Estimates from a network trained on simulations for real and hypothetical materials (not calculations).

With ML-r2SCAN+D3, we obtain for amorphous Ga₀.₀₅As₀.₅₈Se₀.₃₇ (remark: a learned potential made the glass) a formation energy of -0.02 eV/atom. Calculations on amorphous Ga₀.₀₈Ge₀.₀₄Se₀.₈₈ with ML-r2SCAN+D3 (remark: a learned potential made the glass) yield a formation energy of -0.06 eV/atom. Calculations on amorphous As25Se6Te69 with ML-r2SCAN+D3 (remark: a learned potential made the glass) yield a formation energy of 0.12 eV/atom. With ML-DFT (r2SCAN), we obtain for amorphous Si60Ta23Ti17 oxynitride with 39% N (remark: a learned potential made the glass) a formation energy of -2.13 eV/atom. With ML-DFT (r2SCAN), we obtain for amorphous Si₀.₅Y₀.₃₃Sc₀.₁₇O₁.₇₅ (remark: a learned potential made the glass) a formation energy of -3.35 eV/atom. Calculations on amorphous silicon tantalum strontium oxynitride (Ta/(Si+Ta+Sr) = 0.36, Sr/(Si+Ta+Sr) = 0.21, N/(N+O) = 0.35) with ML-DFT (r2SCAN) (remark: a learned potential made the glass) yield a formation energy of -2.31 eV/atom. With ML-DFT (r2SCAN), we obtain for amorphous Al₀.₆₆Ba₀.₁₈Mg₀.₁₂Si₀.₀₄O₁.₃₇ (remark: a learned potential made the glass) a formation energy of -3.13 eV/atom. Calculations on amorphous Si₀.₁₅As₀.₄₆Se₀.₂₅S₀.₁₄ with ML-r2SCAN+D3 (remark: a learned potential made the glass) yield a formation energy of -0.14 eV/atom. Calculations on amorphous Al53Sb34Ti13 oxynitride with 15% N with ML-DFT (r2SCAN) (remark: a learned potential made the glass) yield a formation energy of -2.37 eV/atom. Calculations on amorphous As₀.₀₈Sb₀.₁₃Se₀.₇₉ with ML-r2SCAN+D3 (remark: a learned potential made the glass) yield a formation energy of 0.00 eV/atom. With ML-DFT (r2SCAN), we obtain for amorphous Ge₀.₈₉Zn₀.₁₁O₁.₈₉ (remark: a learned potential made the glass) a formation energy of -2.07 eV/atom. With ML-r2SCAN+D3, we obtain for amorphous Ge₀.₀₉Si₀.₀₉S₀.₈₂ (remark: a learned potential made the glass) a formation energy of -0.21 eV/atom. With ML-DFT (r2SCAN), we obtain for amorphous silicon lanthanum oxynitride (La/(Si+La) = 0.21, N/(N+O) = 0.17) (remark: a learned potential made the glass) a formation energy of -2.72 eV/atom. Calculations on amorphous Al₀.₉₁Mg₀.₀₉O₁.₄₅ with ML-DFT (r2SCAN) (remark: a learned potential made the glass) yield a formation energy of -3.09 eV/atom. Calculations on amorphous Mg₀.₅₁Si₀.₃₁Ta₀.₁₁Al₀.₀₇O₁.₅₁ with ML-DFT (r2SCAN) (remark: a learned potential made the glass) yield a formation energy of -2.95 eV/atom. With ML-r2SCAN+D3, we obtain for amorphous Ge₀.₃₈Si₀.₁₁Sb₀.₀₇Te₀.₃₁Se₀.₁₃ (remark: a learned potential made the glass) a formation energy of 0.02 eV/atom.